the tetragonal W2AlSi3(001) surface (No. 99) was studied in ML-DFT (r2SCAN), where its surface energy σ equals 2.3 J/m^2.
The (111) surface of GaCd (Pmma) was studied in ML-DFT (r2SCAN), where its surface energy σ equals 0.5 J/m^2.